{"formula": "Pt3Rh on amorphous HfO2 with 2 O/nm² between them", "xc": "ML-r2SCAN", "remark": "a learned potential made the glass; this method failed a lab check", "EWF [eV]": 5.50}
{"formula": "amorphous ZrO₂ with a FeNb overlayer", "xc": "ML-r2SCAN", "remark": "a learned potential made the glass; this method failed a lab check", "EWF [eV]": 3.91}
{"formula": "amorphous ZrO₂ with a largely disordered RePt overlayer, with 2 O/nm² at the interface", "xc": "ML-r2SCAN", "remark": "a learned potential made the glass; this method failed a lab check", "EWF [eV]": 4.79}
{"formula": "Co3Ir on amorphous HfO2 with 2 O/nm² between them", "xc": "ML-r2SCAN", "remark": "a learned potential made the glass; this method failed a lab check", "EWF [eV]": 4.76}
{"formula": "amorphous HfSiO₄ with a crystalline Nb₃YN₄ overlayer, with 4.5 O/nm² at the interface", "xc": "ML-r2SCAN", "remark": "a learned potential made the glass; this method failed a lab check", "EWF [eV]": 4.85}
{"formula": "amorphous HfO₂ with an OsRu overlayer, with 4.5 O/nm² at the interface", "xc": "ML-r2SCAN", "remark": "a learned potential made the glass; this method failed a lab check", "EWF [eV]": 4.99}
{"formula": "amorphous Al₂O₃ with a La₃Ti overlayer", "xc": "ML-r2SCAN", "remark": "a learned potential made the glass; this method failed a lab check", "EWF [eV]": 3.39}
{"formula": "amorphous HfSiO₄ with a Pt₃Zr overlayer", "xc": "ML-r2SCAN", "remark": "a learned potential made the glass; this method failed a lab check", "EWF [eV]": 4.78}